Provenance: each value below was estimated by a machine-learned model emulating the named method, and none was calculated or measured. Some random noise has been added.

The ML-estimated r2SCAN data give the interfacial dopant segregation energy for an extra Hf atom between lattice sites at the buried interface of Pt-covered Ge(001) (remark: an idealized interface) as -3.27 eV.
When one Ge atom in place of a host Si atom at the interface between RhSn2 and Si(001) (remark: an idealized interface) is treated with ML-estimated r2SCAN, the segregation energy is 0.1 eV.
Going by ML-estimated r2SCAN, the interfacial dopant segregation energy for Zn at an interstitial site at the Ge(110) face beneath a layer of TiSi (remark: an idealized interface) should be -2.1 eV.
The ML-estimated r2SCAN functional places the segregation energy (minimum dopant energy over interface sites minus its energy within the semiconductor) for an extra Ta atom between lattice sites at the junction of Er5Si3 (Mn5Si3 type) and SiGe(001) (remark: an idealized interface) at -2.7 eV.
The segregation energy for a single Zn atom replacing Si at an interface site in the TiGe2/SiGe(001) stack (remark: an idealized interface), according to ML-estimated r2SCAN, is -1.16 eV.
Result for the Fe interstitial located at the SiGe(001)/AuAl2 (fluorite type) boundary (remark: an idealized interface), ML-estimated r2SCAN level, dopant segregation energy: -1.92 eV.
In ML-estimated r2SCAN, the segregation energy (negative when the best interface site is more stable than a site inside the semiconductor) associated with TaSi2 on SiGe(110) with substitutional S at the interface (remark: an idealized interface) is -2.8 eV.
The ML-estimated r2SCAN number for the interface segregation energy (referenced to the dopant inside the semiconductor, negative if the best interface site attracts it) of S at an interstitial site sitting between the Ta2C (relaxed from COD 8101059) film and the Si(001) surface (remark: an idealized interface) is about -3.1 eV.
Property: best-site segregation energy; system: an interstitial Nb atom located at the Si(001)/amorphous SiO1.22N0.52 boundary (remark: an idealized interface; a learned potential made the glass); ML-estimated r2SCAN value: 0.2 eV.
The value we adopt for the ML-estimated r2SCAN segregation energy (energy change on moving the dopant from inside the semiconductor to its most stable interface site) of one Zn atom in an interstitial position at the boundary between Si(001) and a film of Yb (fcc) (remark: an idealized interface) is about -3.21 eV.
In the case of interstitial C placed at the PdSi-on-Ge(111) interface (remark: an idealized interface), the interfacial segregation energy from ML-estimated r2SCAN is -2.2 eV.
System: substitutional Be on the Ge site at the junction of amorphous Al0.8Y0.2O1.5 and Ge(001) (remark: an idealized interface; a learned potential made the glass); functional: ML-estimated r2SCAN; interface segregation energy (lowest-energy interface site minus semiconductor bulk site): -3.15 eV.
In this work, the solute segregation energy (energy with the dopant at its preferred interface site less that with it in the semiconductor) for the S_i defect at the interface that Si(001) forms with Y2C (remark: an idealized interface) at the ML-estimated r2SCAN level is -3.5 eV.
Density functional theory with ML-estimated r2SCAN puts the interface segregation energy (referenced to the dopant inside the semiconductor, negative if the best interface site attracts it) for an interstitial Mo atom where Pt2Si meets Si(111) (remark: an idealized interface) at about -2.6 eV.
